Estimated by a model fitted to DFT

According to ML-r2SCAN+rVV10, Nb$_4$N$_5$ (100) grown on Nb$_3$Se$_4$ (11$\bar{2}$0) has a separation work of 1.2 J/m².